Rough figures, taken from calculations and perturbed at random.

According to approximate HSE06+SOC, the ΔEc (In0.5625Ga0.4375As relative to AlAs0.5625Sb0.4375) for AlSb0.4375As0.5625/Ga0.4375In0.5625As, pseudomorphic on InP(001) equals about -0.84 eV.
With approximate r²SCAN, the interface segregation energy with respect to a bulk-like site in In0.5Al0.5P for O replacing P at the interface between In0.5Al0.5P and the In0.5Ga0.5P(001) substrate (areal density 1.55 × 10¹⁴ cm⁻²) is about 0.01 eV.
When F_i–O_N in wurtzite gallium nitride (remark: F_i can rearrange into a lower defect) is treated with approximate r²SCAN, the pairing energy for O_N^+ + F_i^- ⇌ (O_N–F_i)^0 (energy cost of separating the pair) is about 0.71 eV.
In this work, the maximum saddle-point energy of jumps in which the solute moves for the Ge–vacancy pair moving on the Nb sublattice in cubic niobium (#229, bcc) at the approximate r²SCAN level is 0.82 eV.
Note that the approximate r2SCAN with HSE06 band edges p-type Schottky barrier height for the VNi3/c-BN(110) contact (remark: this method failed its lab check) is 2.86 eV.
For Al on Hf's site next to N on O's site in HfO2 (Pca21), the pairing energy for Al_Hf^- + N_O^- ⇌ (Al_Hf–N_O)^2- (energy cost of separating the pair) expected from approximate HSE06 is about 0.1 eV.
With the approximate r²SCAN functional, the interface segregation energy with respect to a bulk-like site in Si0.5Ge0.5 for In_Ge or In_Si at the Si0.5Ge0.5/Si(111) interface (areal density 0.65 × 10¹⁴ cm⁻²) (remark: the alloy is an ordered stand-in) works out to about 0.02 eV.
Entry for S substituting for Si in atomic plane 4 of the interface between amorphous Ti0.50(Si,Ge)0.50 and Si0.5Ge0.5 (site 2, coordinated by 2 Ge and 2 Si, sample 13): approximate HSE06+SOC electron SBH shift = -0.8 eV.
